Machine-learning estimates for known or invented materials (not simulated directly).

CdAg2GeSe4 (I-42m), silver antisite on the germanium site (Ag_Ge)
functional: ML-hybrid DFT (HSE06)
remark: further charges may be stable
acceptor level (0/-) above Ev: 0.44 eV

Al2Mg4Si2O11 (C2), aluminum antisite on the silicon site (Al_Si)
functional: ML-r2SCAN with HSE06 band edges
remark: further charges may be stable
acceptor level (0/-) above Ev: 1.56 eV